These calculated values have been blurred a little, so none is exact.

System: F on O's site next to Nb on Hf's site in monoclinic HfO2 (P21/c) (remark: some electrons of F_O–Nb_Hf(-3) may be the host's own); functional: approximate HSE; E_bind for F_O (q = -1) + Nb_Hf (q = -1) + e⁻ ⇌ (F_O-Nb_Hf) (q = -3) (positive = bound): about 0.41 eV.
Modelling Mg on Hf's site next to N on O's site in HfO2 (Pca21) (remark: the host may rearrange around Mg_Hf–N_O(0)) with approximate r²SCAN, one finds that the E_bind for Mg_Hf (q = -2) + N_O (q = +2) ⇌ (Mg_Hf-N_O) (q = 0) (positive = bound) is about 1.81 eV.
We consider a defect pair of Zn at the Al position and a vacant Al site (Zn_Al–Va_Al) in 2H-AlN (remark: Zn_Al–v_Al(-4) may not be converged; Zn_Al–v_Al can rearrange into a lower defect; v_Al can rearrange into a lower defect), for which the approximate PBE0 E_bind for Zn_Al (q = -1) + Va_Al (q = -3) ⇌ (Zn_Al-Va_Al) (q = -4) (positive = bound) is -1.53 eV.
If approximate r²SCAN is used for a defect pair of F at the O position and Ti at the Hf position (F_O–Ti_Hf) in hafnon (HfSiO4) (remark: the host may rearrange around F_O(-1)), the resulting E_bind for F_O (q = -1) + Ti_Hf (q = -2) ⇌ (F_O-Ti_Hf) (q = -3) (positive = bound) is -0.63 eV.
In this work, the E_bind for Ga_Hf (q = 0) + Va_O (q = +2) ⇌ (Ga_Hf-Va_O) (q = +2) (positive = bound) for a defect pair of Ga at the Hf position and a vacant O site (Ga_Hf–Va_O) in HfZrO4 (Pc, No. 7, an ordered alloy) at the approximate PBE0 level is 1.1 eV.
The short answer is that the approximate HSE E_bind for Fermi level at the host's own trapped hole's level (positive = bound) for a defect pair of Sc at the Zr position and Y at the Zr position (Sc_Zr–Y_Zr) in monoclinic ZrO2 (P21/c, No. 14) (remark: the host may rearrange around Sc_Zr–Y_Zr(0); the host may rearrange around Sc_Zr(+1); the host may rearrange around Y_Zr(+1)) is 1.1 eV.
The entry for a defect pair of Na at the Ca position and O at the F position (Na_Ca–O_F) in fluorite CaF2 (remark: the host may rearrange around O_F(+2)) records the approximate r²SCAN E_bind for Na_Ca (q = 0) + O_F (q = +2) ⇌ (Na_Ca-O_F) (q = +2) (positive = bound) as 1.1 eV.
Within approximate HSE, the E_bind for EF at the VBM (positive = bound) for a defect pair of a substitutional B impurity and a substitutional Bi impurity (B_Si–Bi_Si) in diamond cubic Si comes to 0.61 eV.
[approximate PBE0] The E_bind for Hf_Zr (q = 0) + Sc_Zr (q = 0) ⇌ (Hf_Zr-Sc_Zr) (q = 0) (positive = bound) for a defect pair of Hf at the Zr position and Sc at the Zr position (Hf_Zr–Sc_Zr) in monoclinic ZrO2 is about 0.29 eV.
We consider a defect pair of F at the O position and a vacant In site (F_O–Va_In) in bixbyite In2O3 (remark: the host may rearrange around F_O–v_In(+1)), for which the approximate HSE E_bind for EF at midgap (positive = bound) is 0.78 eV.
What does approximate HSE give for the E_bind for Ge_Si (q = 0) + Mg_Si (q = 0) + h⁺ ⇌ (Ge_Si-Mg_Si) (q = +1) (positive = bound) of a defect pair of Ge at the Si position and Mg at the Si position (Ge_Si–Mg_Si) in beta-Si3N4 (remark: the host may rearrange around Ge_Si–Mg_Si(+1))? about 0.2 eV.
Approximate HSE E_bind for F_S (q = +1) + Va_Mo (q = -1) ⇌ (F_S-Va_Mo) (q = 0) (positive = bound) for a defect pair of F at the S position and a vacant Mo site (F_S–Va_Mo) in 2H-MoS2 (P63/mmc, No. 194): about 2.32 eV.
Going by approximate PBE0, the E_bind for O_i (q = 0) + O_i (q = 0) ⇌ (O_i-O_i) (q = 0) (positive = bound) for interstitial O next to interstitial O in beta-Ga2O3 (C2/m) should be 0.42 eV.
The approximate HSE prediction for the E_bind for Sb_Sn (q = +1) + Ta_Sn (q = +1) ⇌ (Sb_Sn-Ta_Sn) (q = +2) (positive = bound) of a defect pair of Sb at the Sn position and Ta at the Sn position (Sb_Sn–Ta_Sn) in rutile SnO2 (P42/mnm, No. 136) is -0.35 eV.
